Surrogate-model predictions

* YGe3(010)/FeNi3(100) stack: ML-estimated r2SCAN+rVV10 interface separation energy 4.1 J/m²
* Pd(110)/Ta4N5(001) stack: ML-estimated r2SCAN+rVV10 interface separation energy 2.9 J/m²
* CoSn2(100)/NbIr3(110) stack: ML-estimated r2SCAN+rVV10 interface separation energy 3.6 J/m²
* Pt3Te4(0001)/rhombohedral Al2O3(0001) stack: ML-estimated r2SCAN+rVV10 (remark: this method failed a lab check: work of separation) interface separation energy 0.5 J/m²